Estimated by a model fitted to DFT

{"compound": "hexagonal Pt2Si3(10-10) covered by orthorhombic Pt3Ge2(001)", "method": "surrogate r2SCAN+rVV10", "interfacial work of separation [J/m2]": 2.03}
{"compound": "trigonal HfTe2(0001) covered by monoclinic Nb2Se(001)", "method": "surrogate r2SCAN+rVV10", "interfacial work of separation [J/m2]": 0.55}